Surrogate-model predictions (not first-principles results).

ML-r2SCAN meta-GGA predicts that PdZr7Si16O48(101) surface [Cmce] has a surface energy γ of 1.23 J m-2.